Estimates for ideal, clean interfaces

| formula | functional | remark | interfacial work of separation [J/m^2] |
|---|---|---|---|
| ScNi2(110)/LaCd(111) interface | estimated r²SCAN+rVV10 | - | 2.8 |
| MoP(10-10)/V5Si3(110) interface | estimated r²SCAN+rVV10 | - | 4.2 |
| HfGe2(010)/La3TaO7(100) interface | estimated r²SCAN+rVV10 | this method failed a lab check: work of separation | 1 |
| Nb3B2(111)/ZnCN2(100) interface | estimated r²SCAN+rVV10 | this method failed a lab check: work of separation | 1.3 |